Output of a DFT surrogate for materials that may not exist (not simulated directly):

compound	symmetry	functional	ε_2 at 0.5 eV excluding the intraband (Drude) term
Ni7GeAs2	Pm-3m	ML-DFT (r2SCAN)	44.2
V4WNi	P4/mmm	ML-DFT (r2SCAN)	111
La4Si7NiGeRu7	Cm	ML-DFT (r2SCAN)	44.6
Ti3ZnO	P63/m	ML-DFT (r2SCAN)	52
U3O2N	P-3m1	ML-DFT (r2SCAN)	55
Pd2Pt2Cu	R-3m	ML-DFT (r2SCAN)	123
Cu6ScO8Br	Fm-3m	ML-DFT (r2SCAN)	12.0
ZrPd5Ge	P4/mmm	ML-DFT (r2SCAN)	10.5
CaIrPtGe2	P4/nmm	ML-DFT (r2SCAN)	42.6
Nb2N	Pnnm	ML-DFT (r2SCAN)	37.1
SnSc2Ga4	I4/mmm	ML-DFT (r2SCAN)	60
CaHf12In4S20	Ibam	ML-r2SCAN+rVV10	26.2
Na4Y9Ge12Pd3Rh8	P4mm	ML-DFT (r2SCAN)	38.3
Ni2PdPtW2	Amm2	ML-DFT (r2SCAN)	55
LaTi2Mn3	P4/mmm	ML-DFT (r2SCAN)	58
Ti4Zr3Ru	Pmmm	ML-DFT (r2SCAN)	84